Predictions of a model fitted to DFT for real and hypothetical materials (not simulated directly).

According to ML-HSE06, PuAm6O12 (R-3) has a predicted band gap of 0.0 eV. According to ML-HSE06, K2ReU3O12 (R-3m) has a predicted band gap of 2.0 eV. At the ML-HSE06 level, KAl3GaRhO8 (Cm) shows a predicted band gap of 4.4 eV. According to ML-HSE06, Y2Lu9Te3Se16 (F-43m) has a predicted band gap of 0.0 eV. According to ML-HSE06, CeAl2HoO6 (Imm2) (remark: 4f levels left out) has a predicted band gap of 3.7 eV. At the ML-GW (G0W0 from HSE06) level, LiIr2O4 (R-3m) shows a predicted band gap of 0.5 eV. According to ML-HSE06, CaCu4As2 (R-3m) has a predicted band gap of 0.0 eV. At the ML-HSE06 level, Gd4Al2O9 (P21/c) shows a predicted band gap of 5.8 eV. According to ML-HSE06, C26H38O6S2 (P-1) has a predicted band gap of 4.1 eV. At the ML-HSE06 level, La3Ti2Ge4P11 (P4bm) shows a predicted band gap of 0.0 eV. At the ML-HSE06 level, Cs2NaInSb2 (Ibam) shows a predicted band gap of 1.3 eV. At the ML-HSE06 level, ZnTeSeO5 (Cc) shows a predicted band gap of 4.6 eV. According to ML-HSE06, RaNa2F5 (C2/m) has a predicted band gap of 3.2 eV. According to ML-HSE06, Cs6Rb2Li2Zr2I17 (P-1) has a predicted band gap of 1.1 eV. According to ML-HSE06, Ca5NpCr6CoO18 (P2_1/c) has a predicted band gap of 2.5 eV. According to ML-HSE06, La3RhOTe (P2_1/m) has a predicted band gap of 0.0 eV.